Surrogate-model predictions

According to ML-predicted r2SCAN+rVV10, Pm$\bar{3}$m FeRh (110) grown on P2$_{1}$3 CoSi (100) has a work of separation of 3.92 J/m².
According to ML-predicted r2SCAN+rVV10, I4/m Ta$_{4}$N$_{5}$ (100) grown on Pm$\bar{3}$n W (111) has a work of separation of 4.7 J/m².